Machine-learning estimates, not calculations

beta-Ga2O3, Ca_Ga-Cl_i complex by surrogate HSE06 (remark: shallow levels aren't counted) => transition level below conduction band (0/-1) 1.03 eV
HfO2 (space group Pca21), one O atom in an interstitial position immediately neighbouring the Li interstitial by ML-estimated HSE06 (remark: shallow levels aren't counted) => (+1/-1) level measured from the valence band maximum 2.06 eV
cubic BN, C at a site normally held by B paired with substitutional W on the B site at nearest-neighbour distance by estimated HSE06 => neutral-state association energy 1.83 eV
zircon (ZrSiO4), substitutional Cu on the Si site immediately neighbouring La at a site normally held by Si by estimated HSE06 => complex binding energy, Cu_Si(0) + La_Si(-1) → Cu_Si–La_Si(-1) 0.71 eV
HfSiO4 (space group I41/amd), V_Hf vacancy beside Y on the Hf site by surrogate HSE06 => fixed-charge binding energy for Y_Hf(-1) + v_Hf(0) → Y_Hf–v_Hf(-1) 0.14 eV
wurtzite AlN (space group P63mc), Ga on Al's site next to P on N's site by estimated HSE06 (remark: shallow levels aren't counted) => position of the +2/+1 level above the VBM 0.59 eV
hexagonal La2O3, nearest-neighbour configuration of Co at an interstitial site and the Cu interstitial by surrogate HSE06 => neutral binding energy 0.57 eV
wurtzite GaN (space group P63mc), tin replacing a gallium atom next to a C_i interstitial by surrogate HSE06 (remark: shallow levels aren't counted) => 0/-1 level relative to the VBM 3.2 eV